| Compound | Space group | Case | Method | Remark | Result |
|---|---|---|---|---|---|
| amorphous Si85Au15 oxide | - | - | ML-r²SCAN+rVV10 | a learned potential made the glass | density 2.95 g cm⁻³ |
| Gd4Ac2LiRbO9 | P-1 | - | ML-HSE | without LO-TO splitting | highest-frequency Γ mode without LO–TO splitting 558 1/cm |
| PtCaO3 | Pnma | - | ML-r²SCAN | - | average linear thermal expansion coefficient at 300 K 6.8 ppm/K |
| monolayer molybdenum disulfide supported on palladium (110) | - | - | ML-r²SCAN+rVV10 with HSE06 band edges | this method failed a lab check | n-type SBH 0.91 eV |
| Ga2SnTe4(191) | Cccm | - | ML-r²SCAN+rVV10 | - | VBM depth below vacuum 5.31 eV |
| a-HfO2/calcium monosilicide interface | - | - | ML-r²SCAN | a learned potential made the glass; this method failed a lab check | effective work function 3.27 eV |
| Cu3Au(111) on Ca-ended CaTiO3(010) (orthorhombic perovskite structure) | - | - | ML-r²SCAN+rVV10 with HSE06 band edges | - | n-type SBH 1.29 eV |
| amorphous Ge19Y20Te61 | - | - | an ML model of a learned potential | - | density 5.26 g cm⁻³ |
| SnIn2MnO6(2-1-16) | R3 | - | ML-r²SCAN+U+rVV10 | - | VBM depth below vacuum 5.49 eV |
| titanium aluminide (101)/gallium nitride (11−20) (wurtzite structure) interface | - | - | ML-r²SCAN+rVV10 with HSE06 band edges | - | n-type SBH 0.87 eV |
| SrNbP2O8 | C2/m | - | ML-r²SCAN | - | average electron effective mass 6.4 m0 |
| monolayer bismuth selenide supported on chromium (110) | - | - | ML-r²SCAN+rVV10 | - | work of adhesion W_adh for rigid separation 5.02 J m-2 |
| Cr4LaLiS8 | F-43m | - | ML-r²SCAN+U | - | incompressibility 78 GPa |
| CaSr3O4 | Amm2 | - | ML-PBE0 | without LO-TO splitting | highest-frequency Γ mode without LO–TO splitting 411 1/cm |
| a-HfO2/AgFe interface | - | - | ML-r²SCAN | a learned potential made the glass | work of adhesion W_ad for rigid separation 0.54 J m-2 |
| GaTe4Cl4 | Pnnm | - | ML-r²SCAN | without LO-TO splitting | highest-frequency Γ mode without LO–TO splitting 335 1/cm |
| a-SiO2/(Ga,Y)O_x/a-HfO2 (interlayer with Ga:Y = 50:50 and 10.9×10¹⁴ cations cm⁻²) | - | - | ML-r²SCAN | a learned potential made the glass; this method failed a lab check; the HfO2 is largely crystalline | V_t shift -0.173 V |
| Ti3Ir on a gallium nitride (000-1) substrate | - | - | ML-r²SCAN with HSE06 band edges | this method failed a lab check | n-type SBH 0.75 eV |
| amorphous Hf0.8Mg0.2O1.1N0.47 on 4H-SiC | - | - | ML-r²SCAN with hybrid band edges | a learned potential made the glass; this method failed a lab check | conduction-band offset ΔE_c (Hf0.8Mg0.2O1.1N0.47 relative to 4H-SiC) 0.22 eV |
| CoCaSr3O6 | C2/c | - | ML-r²SCAN+U and PBEsol+U | - | static dielectric constant κ 14.4 |
| Cr2Sr3TeO9(001) | P21 | - | ML-r²SCAN | - | surface energy γ 1.06 J m-2 |
| NaTeO2Cl | P21/m | (001) surface | ML-RPBE | - | H adsorption energy (RPBE) 1.05 eV |
| Mg4InTe3S2 | P-1 | Pr on Mg's site | ML-HSE | further charges may be stable; 4f levels left out | trap level E_t − E_v (+/0) 1.29 eV |
| CoGe2 (cobalt digermanide) | I4/mcm | (110) surface plane | ML-RPBE | - | H adsorption energy (RPBE) -0.04 eV |
| Lu2SCl4(111) | C2/c | - | ML-r²SCAN | - | VBM depth below vacuum 7.18 eV |
| PdBaS2 | Cmcm | K-for-Ba substitution (KBa) | ML-r²SCAN+rVV10 with HSE06 band edges | further charges may be stable | trap level E_t − E_v (0/-) 0.17 eV |
| SrLa12Sn2TcO24 | P1 | La and Tc on each other's sites, charge: 0 | ML-r²SCAN | - | site-exchange energy for two neighboring atoms 1.32 eV |
| HgAg2SiTe3Se(110) | Cm | - | ML-r²SCAN+rVV10 | - | surface energy γ 0.37 J m-2 |
| Ga5V15Ta10S24O16 | P4mm | - | ML-r²SCAN | without LO-TO splitting | highest-frequency Γ mode without LO–TO splitting 654 1/cm |
| AuCu3Pd4 | Pmma | - | ML-r²SCAN | - | ΔH_f -0.10 eV atom⁻¹ |
| YSc3O6 | C2/m | - | ML-r²SCAN+U | without LO-TO splitting | highest-frequency Γ mode without LO–TO splitting 657 1/cm |
| Fm-3m MgS(100) on P63mc CdSe(10-10) | - | - | ML-r²SCAN+rVV10 with HSE06 band edges | - | VBO (MgS − CdSe) -0.47 eV |